Estimates, from a fitted model

Near room temperature, the ML-estimated Debye temperature of BaTi2Bi2 is 170 K.

Near room temperature, the ML-estimated Debye temperature of W0.99Mo0.01B4.2 is 873 K.

Near room temperature, the ML-estimated Debye temperature of Ta2SnC (P63/mmc, No. 194) is 284 K.

Near room temperature, the ML-estimated Debye temperature of HfNbSi is 422 K.